Machine-learning estimates, not calculations

{"formula": "wurtzite BeO", "sg": "P63mc", "case": "Sb on Be's site next to Zn on Be's site", "xc": "surrogate DFT-HSE06", "complex binding energy (Sb(Be)^{-} + Zn(Be)^{0} ⇌ (Sb(Be)–Zn(Be))^{-}, positive = bound) [eV]": 0.48}
{"formula": "beta-Ga2O3", "sg": "C2/m", "case": "Y on Ga's site next to interstitial H", "xc": "estimated DFT-HSE06", "complex binding energy (Fermi level at the host's own trapped hole's level, positive = bound) [eV]": 0.13}
{"formula": "HfZrO4", "sg": "Pc", "case": "Y on Hf's site next to a vacancy of Hf, an ordered alloy", "xc": "surrogate DFT-HSE06", "complex binding energy (Fermi energy at mid-gap, positive = bound) [eV]": -0.45}
{"formula": "zinc-blende InP", "sg": "F-43m", "case": "Sc on In's site next to W on In's site", "xc": "ML-predicted DFT-HSE06", "complex binding energy (Fermi energy at mid-gap, positive = bound) [eV]": 0.03}
{"formula": "4H-silicon carbide", "sg": "P6_3mc", "case": "titanium-on-silicon substitution adjacent to an interstitial potassium atom", "xc": "ML-estimated DFT-HSE06", "complex binding energy (Ti(Si)^{-} + K(i)^{+} ⇌ (Ti(Si)–K(i))^{0}, positive = bound) [eV]": 0.96}
{"formula": "wurtzite zinc oxide", "sg": "P6_3mc", "case": "interstitial carbon atom adjacent to an interstitial nitrogen atom", "xc": "ML-predicted DFT-HSE06", "complex binding energy (C(i)^{+} + N(i)^{-} ⇌ (C(i)–N(i))^{0}, positive = bound) [eV]": 2.25}
{"formula": "HfO2", "sg": "Pca21", "case": "B on Hf's site next to interstitial C", "xc": "ML-predicted DFT-HSE06", "complex binding energy (Fermi energy at mid-gap, positive = bound) [eV]": 3.48}
{"formula": "2H-WSe2", "sg": "P63/mmc", "case": "C on Se's site next to O on Se's site", "xc": "ML-estimated DFT-HSE06", "complex binding energy (Fermi energy at the conduction band edge, positive = bound) [eV]": 0.01}